Estimates, from a fitted model

For each compound: ML-estimated energy gap [eV]; ML-estimated shear modulus [GPa]; ML-estimated Debye temperature [K]; ML-estimated mean atomic volume [Å³]
K2MoO6S = 3.89 13 270 16.4
BaLi2SiS4 = 4.22 23 310 22
LiCa₄V₃O₁₂ = 3.40 36 470 13.3
K₁.₇Rb₀.₃TeI₆ = 1.42 5.9 110 42
AgMg2InS4 = 2.81 18 260 23
HoP₁₂ = 0.88 30 360 19.9
Zr0.77Sm0.23O1.9 [Fm-3m] = 4.92 90 530 12.6
Li₀.₅Cu₁.₅ZnSnS₄ = 1.65 27 310 20